# ML estimates for possibly hypothetical materials (not calculations)

Within ML-r²SCAN+rVV10, amorphous lutetium tantalum lanthanum oxide (Lu0.78Ta0.14La0.08O1.64) (remark: a learned potential made the glass) is found to have a Young's modulus of 115 GPa. amorphous Hf-Ti-Si-O (cation ratio Hf:Ti:Si = 81:11:8) was studied in ML-r²SCAN+rVV10 (remark: a learned potential made the glass), where its Young's modulus equals 140 GPa. amorphous hafnium zirconium strontium oxide (Zr/(Hf+Zr+Sr) = 0.38, Sr/(Hf+Zr+Sr) = 0.21) was studied in ML-r²SCAN+rVV10 (remark: a learned potential made the glass), where its Young's modulus equals 115 GPa. amorphous Ge-In (33 at.% In, balance Ge) was studied in ML-r²SCAN+rVV10 (remark: a learned potential made the glass), where its Young's modulus equals 63 GPa. amorphous S-Te-Ge-As (38 at.% Te, 17 at.% Ge and 6 at.% As, balance S) was studied in ML-r²SCAN+rVV10 (remark: a learned potential made the glass), where its Young's modulus equals 17.4 GPa. Within ML-r²SCAN+rVV10, amorphous Te-Nb-Mg (28 at.% Nb and 8 at.% Mg, balance Te) (remark: a learned potential made the glass) is found to have a Young's modulus of 32.8 GPa. amorphous silicon calcium oxide (Si0.78Ca0.22O1.78) was studied in ML-r²SCAN+rVV10 (remark: a learned potential made the glass), where its Young's modulus equals 65 GPa. amorphous C60Mg24Al16 oxide was studied in ML-r²SCAN+rVV10 (remark: a learned potential made the glass), where its Young's modulus equals 63 GPa. amorphous IGTO (Ga:In:Sn = 50:30:20) was studied in ML-r²SCAN+rVV10 (remark: a learned potential made the glass), where its Young's modulus equals 119 GPa. amorphous In64Sn20Fe16 oxide was studied in ML-r²SCAN+rVV10 (remark: a learned potential made the glass), where its Young's modulus equals 111 GPa. amorphous silicon germanium aluminum titanium oxide (Ge/(Si+Ge+Al+Ti) = 0.18, Al/(Si+Ge+Al+Ti) = 0.1, Ti/(Si+Ge+Al+Ti) = 0.08) was studied in ML-r²SCAN+rVV10 (remark: a learned potential made the glass), where its Young's modulus equals 62 GPa. amorphous Ag-S-Se (27 at.% S and 16 at.% Se, balance Ag) was studied in ML-r²SCAN+rVV10 (remark: a learned potential made the glass), where its Young's modulus equals 37.8 GPa. amorphous tellurium aluminum titanium oxide (Al/(Te+Al+Ti) = 0.26, Ti/(Te+Al+Ti) = 0.08) was studied in ML-r²SCAN+rVV10 (remark: a learned potential made the glass), where its Young's modulus equals 55 GPa. Within ML-r²SCAN+rVV10, amorphous H-N-Zr-Se (25 at.% N, 24 at.% Zr and 15 at.% Se, balance H, mass density 2.465 g cm⁻³) (remark: a learned potential made the glass) is found to have a Young's modulus of 120 GPa. amorphous Co-Al-Sb (17 at.% Al and 11 at.% Sb, balance Co) was studied in ML-r2SCAN (remark: a learned potential made the glass; the modulus is about 15% above a fully relaxed glass's), where its Young's modulus equals 129 GPa. Within ML-r²SCAN+rVV10, amorphous zinc aluminum gallium tin oxide (Al/(Zn+Al+Ga+Sn) = 0.17, Ga/(Zn+Al+Ga+Sn) = 0.13, Sn/(Zn+Al+Ga+Sn) = 0.06) (remark: a learned potential made the glass) is found to have a Young's modulus of 103 GPa.